# Properties predicted by machine learning (not first-principles results)

When amorphous Si11Sb13Te43Se33 is calculated with ML-r²SCAN+rVV10 (remark: a learned potential made the glass), the Young modulus is 16.6 GPa.
When a-Si0.49Al0.39B0.12O0.66N0.72 is calculated with ML-r²SCAN+rVV10 (remark: a learned potential made the glass), the Young modulus is 171 GPa.